Crystal; Space group; Theory; Spin polarisation P(EF) [%]
CaFe2Ni; #123; ML-DFT (r2SCAN); -55